Machine-learning estimates, not calculations

[ML-r2SCAN+rVV10] Al3Sc(111)/CeO2(111) interface (remark: this method failed a lab check: a work of adhesion's change between two substrates): separation work = 1.89 J/m²
[ML-r2SCAN+rVV10] P6_3/mmc ZrNi3(0001)/Pm-3m FeRh(100) interface: ideal work of separation (W_sep) = 4.13 J/m²
[ML-r2SCAN+rVV10] P6_3/mmc Tm(10-11)/I4/mmm La2O2Te(103) interface (remark: this method failed a lab check: work of separation): ideal work of separation (W_sep) = 1.71 J/m²
[ML-r2SCAN+rVV10] P6_3/mmc Tl(10-10)/P4/mbm YB4(001) interface: ideal work of separation (W_sep) = 1.5 J/m²
[ML-r2SCAN+rVV10] R-3m Al4C3(0001) on P-3m1 Ba3MgNb2O9(0001): ideal work of separation (W_sep) = 1.19 J/m²
[ML-r2SCAN+rVV10] Fd-3m NdPt2(111)/Pm-3m ZrRh3(110) interface: ideal work of separation (W_sep) = 4.09 J/m²
[ML-r2SCAN+rVV10] Fd-3m Si(111)/R-3c CaCO3(0001) interface: ideal work of separation (W_sep) = 1.06 J/m²
[ML-r2SCAN+rVV10] Pm-3n Nb3Pt(100)/Pnna GeAsSe(001) interface (remark: this method failed a lab check: work of separation): ideal work of separation (W_sep) = 2.77 J/m²
[ML-r2SCAN+rVV10] P63mc MoN(10-11) on Cmcm Ta3N5(001) (remark: this method failed a lab check: work of separation): ideal work of separation (W_sep) = 3.62 J/m²
[ML-r2SCAN+rVV10] Pm-3m RuAl(100)/P6_3/mmc LiNbO2(0001) interface (remark: this method failed a lab check: work of separation): ideal work of separation (W_sep) = 1.4 J/m²
[ML-r2SCAN+rVV10] P6_3/mmc SrAgP(10-10)/P-3m1 CaMg2As2(10-11) interface: ideal work of separation (W_sep) = 0.88 J/m²
[ML-r2SCAN+rVV10] Fd-3m HfW2(111)/Aea2 Si2CN4(100) interface (remark: this method failed a lab check: work of separation): ideal work of separation (W_sep) = 2.76 J/m²
[ML-r2SCAN+rVV10] P4_2/mnm V8N(100)/Pm-3n Mo3Ga(110) interface: ideal work of separation (W_sep) = 5.72 J/m²
[ML-r2SCAN+rVV10] Al(001)/HfN(110) interface (remark: this method has passed no lab check, and failed one on pairs that react): separation work = 3.03 J/m²
[ML-r2SCAN+rVV10] I4/mmm WSi2(101)/Pnma FeB(210) interface: ideal work of separation (W_sep) = 3.35 J/m²
[ML-r2SCAN+rVV10] Sc(0001) on MgB2(10−11) (aluminium diboride structure) (remark: this method has passed no lab check, and failed one on pairs that react): separation work = 3.58 J/m²